## TaSi2 (space group #141), silicon vacancy hopping, path: the easiest
ML-r2SCAN on a learned potential's paths results
migration barrier: 0.4 eV